Estimated by a model fitted to DFT

formula, theory, remark, result
Ir(111) on B-ended MoB2(0001) (rhombohedral MoB2 structure), surrogate r2SCAN+rVV10, "this method has passed no lab check, and failed one on pairs that react", ideal work of separation (W_sep) 4.09 J/m2
Fm-3m Co2MnGe(110) on I-42d CdSiAs2(110), surrogate r2SCAN+rVV10, this method failed a lab check: work of separation, separation work 2.18 J/m2